ML-r²SCAN+U and HSE06 predicts that the barium cobalt oxide Ba6Co5O15 (No. 155) has a highest longitudinal piezoelectric constant e of 0.12 C/m². ML-r²SCAN+rVV10 and r²SCAN predicts that Mg2TeO (No. 122) has a highest longitudinal piezoelectric constant e of 0.37 C/m². ML-r²SCAN gives CaSnO2S (No. 99) a highest longitudinal piezoelectric constant e of 0.80 C/m². ML-r²SCAN gives the calcium silver titanium telluride CaAg2TiTe4 (No. 121) a highest longitudinal piezoelectric constant e of 0.28 C/m². ML-r²SCAN+U and HSE06 predicts that Sr3YMnCrBr9 (No. 8) has a highest longitudinal piezoelectric constant e of 0.33 C/m². ML-r²SCAN gives the hafnium thulium nickel antimonide Hf2TmNi4Sb4 (No. 121) a highest longitudinal piezoelectric constant e of 0.10 C/m². ML-r²SCAN+rVV10 and r²SCAN predicts that InGa3Sb3As (No. 215) has a highest longitudinal piezoelectric constant e of 0.22 C/m². ML-r²SCAN gives Li2SbF5 (No. 19) a highest longitudinal piezoelectric constant e of 0.08 C/m². ML-r²SCAN predicts that Ba3Al3TaSi2O14 (P321) has a highest longitudinal piezoelectric constant e of 0.46 C/m². ML-r²SCAN+rVV10 and r²SCAN predicts that CdAl2Se4 (I-4) has a highest longitudinal piezoelectric constant e of 0.24 C/m². ML-r²SCAN gives the magnesium aluminum tin arsenide MgAl2SnAs4 (No. 121) a highest longitudinal piezoelectric constant e of 0.05 C/m². ML-r²SCAN predicts that PrAlOSe2 (No. 29) has a highest longitudinal piezoelectric constant e of 0.23 C/m².